Machine-learning estimates, not calculations

| Crystal | Symmetry | System | Functional | Remark | Result |
|---|---|---|---|---|---|
| Ge | Fd-3m | mobile interstitial P in charge state +1, diamond-cubic | ML-HSE06 | - | hopping barrier for long-range diffusion 0.54 eV |
| diamond | - | Ag at a C site next to Mg at a C site | ML-predicted HSE06 | shallow levels aren't counted | transition level above valence band (-1/-2) 4.08 eV |
| wurtzite GaN | - | Y on Ga's site next to interstitial C | ML-HSE06 | - | reaction energy gain for Y_Ga(0) + C_i(+2) → Y_Ga–C_i(+2) 0.36 eV |
| alpha-quartz SiO2 | P3221 | B on Si's site next to Zn on Si's site | ML-predicted HSE06 | shallow levels aren't counted | -2/-3 thermodynamic level (from VBM) 4.67 eV |
| silicon | - | complex of an extra, interstitial copper atom and a lithium atom at an interstitial site | surrogate HSE06 | - | binding energy (positive if they attract) (Fermi level at the valence band's top) -0.23 eV |
| bixbyite In2O3 | Ia-3 | S occupying one O site with the C_O substitutional defect as its nearest neighbour | ML-estimated HSE06 | shallow levels aren't counted | ε(+4/+2) referenced to the valence band edge 1.99 eV |
| AlN | P63mc | +2 state of Hf_i, wurtzite | ML-estimated r2SCAN | - | kinetic barrier to long-range diffusion 1.97 eV |
| rock-salt MgO | - | F_O-V_O complex | ML-predicted HSE06 | - | complex binding energy with E_F at the conduction band's bottom 0.16 eV |